Estimates for ideal, clean interfaces

Calculations on IrGe4 (0001) (P3121) on AgAlTe2 (103) (I-42d) with ML-predicted r²SCAN+rVV10 (remark: this method failed a lab check: work of separation) yield a work of separation (WoS) of 1.19 J/m².
Calculations on NiGe (011) (Pnma) on BeO (10-10) (P63mc) with ML-predicted r²SCAN+rVV10 (remark: this method failed a lab check: work of separation) yield a work of separation (WoS) of 0.56 J/m².
With ML-predicted r²SCAN+rVV10, we obtain for Rh (110) (Fm-3m) on Ta2O5 (110) (C2/c) (remark: this method failed a lab check: work of separation) a work of separation (WoS) of 1.57 J/m².
Calculations on Pt3Te4 (0001) (R-3m) on ZrO2 (111) (Fm-3m) with ML-predicted r²SCAN+rVV10 (remark: this method failed a lab check: work of separation) yield a work of separation (WoS) of 0.35 J/m².
With ML-predicted r²SCAN+rVV10, we obtain for Pa-3 SrN2O6(100) on R-3c PrAlO3(01-12) a work of separation (WoS) of 1.25 J/m².
With ML-predicted r²SCAN+rVV10, we obtain for PbSe (111) (Fm-3m) on SrAgP (10-12) (P63/mmc) a work of separation (WoS) of 0.75 J/m².
With ML-predicted r²SCAN+rVV10, we obtain for P63/mmc PtSn(10-10) on Pm-3m TmIn3(110) a work of separation (WoS) of 1.92 J/m².
Calculations on P6/mmm LaGa2(0001) on C2/m Pt3Si(11-1) with ML-predicted r²SCAN+rVV10 yield a work of separation (WoS) of 3.52 J/m².
Calculations on SrV2O6 (001) (Pnma) on Ge (110) (Fd-3m) with ML-predicted r²SCAN+rVV10 yield a work of separation (WoS) of 0.7 J/m².
With ML-predicted r²SCAN+rVV10, we obtain for NdMg2 (111) (Fd-3m) on YPt2 (110) (Fd-3m) a work of separation (WoS) of 3.06 J/m².
With ML-predicted r²SCAN+rVV10, we obtain for P63/mmc Pt2Si3(0001) on I41/amd ZrSiO4(100) (remark: this method failed a lab check: work of separation) a work of separation (WoS) of 1.18 J/m².
With ML-predicted r²SCAN+rVV10, we obtain for BaZnOS (010) (Cmcm) on Sr3As4 (110) (Fdd2) a work of separation (WoS) of 0.58 J/m².
With ML-predicted r²SCAN+rVV10, we obtain for Ni3Si (111) (Pm-3m) on BN (111)B (F-43m) (remark: this method failed a lab check: work of separation) a work of separation (WoS) of 3.05 J/m².
With ML-predicted r²SCAN+rVV10, we obtain for Pt(001) on Bi2O3(010) (bismite structure) (remark: this method failed a lab check: a work of adhesion's change between two substrates) an interfacial cleavage energy of 1.18 J/m².
Calculations on PrPt2 (110) (Fd-3m) on BaSe (100) (Fm-3m) with ML-predicted r²SCAN+rVV10 (remark: this method failed a lab check: work of separation) yield a work of separation (WoS) of 1.14 J/m².
Calculations on TlF3 (010) (Pnma) on MgSb2O6 (100) (P42/mnm) with ML-predicted r²SCAN+rVV10 yield a work of separation (WoS) of 1.72 J/m².
With ML-predicted r²SCAN+rVV10, we obtain for R32 Ni3Se2(11-20) on Fm-3m PbS(100) (remark: this method failed a lab check: work of separation) a work of separation (WoS) of 1.77 J/m².
With ML-predicted r²SCAN+rVV10, we obtain for I41md TaAs(001) on C2/c Nb2O5(111) (remark: this method failed a lab check: work of separation) a work of separation (WoS) of 2.78 J/m².
With ML-predicted r²SCAN+rVV10, we obtain for Fd-3m LaRu2(100) on Pnnm FeP2(101) (remark: this method failed a lab check: work of separation) a work of separation (WoS) of 3.82 J/m².
With ML-predicted r²SCAN+rVV10, we obtain for NaBr (110) (Fm-3m) on AgGaSe2 (101) (I-42d) a work of separation (WoS) of 0.32 J/m².
Calculations on CoPt (100) (P4/mmm) on InOF (100) (Fddd) with ML-predicted r²SCAN+rVV10 (remark: this method failed a lab check: work of separation) yield a work of separation (WoS) of 1.61 J/m².
With ML-predicted r²SCAN+rVV10, we obtain for ScS (100) (Fm-3m) on ScSb (100) (Fm-3m) a work of separation (WoS) of 0.62 J/m².
Calculations on VRh3 (110) (Pm-3m) on SrCaSn (100) (Pnma) with ML-predicted r²SCAN+rVV10 (remark: this method failed a lab check: work of separation) yield a work of separation (WoS) of 2.7 J/m².
Calculations on HfRu (110) (Pm-3m) on FeNi (101) (P4/mmm) with ML-predicted r²SCAN+rVV10 yield a work of separation (WoS) of 4.24 J/m².